formula & symmetry & system & functional & result \\
\hline
Mg2PtH4 & Pnma, No. 62 & - & ML-G0W0 with spin-orbit coupling & predicted band gap 2.54 eV \\
CuScPd6 & Fm-3m & - & ML-PBEsol & phonon-limited resistivity at 300 K 14.6 μΩ cm \\
MgNiSnF6 & P312 & - & ML-r2SCAN+U and HSE06 & static dielectric constant 15.9 \\
MgSc4NiGe4 & C2/m & - & ML-r2SCAN & predicted band gap 0.00 eV \\
Ag3Cu3Ta2Te8 & R3m, No. 160 & - & ML-r2SCAN & mean lattice thermal conductivity with one isotope of each element at 300 K by the Boltzmann equation in r2SCAN 1.89 W/(m K) \\
VCoB8 & P21/c, No. 14 & Co vacancy migration, path: the easiest & ML-r2SCAN on a learned potential's paths & migration barrier 2.74 eV \\
Zn3BeO4 & P-43m, No. 215 & - & ML-r2SCAN & electronic permittivity 3.85 \\
Ni4Rh3Pd & P4/nmm & - & ML-r2SCAN & formation energy 0.04 eV per atom \\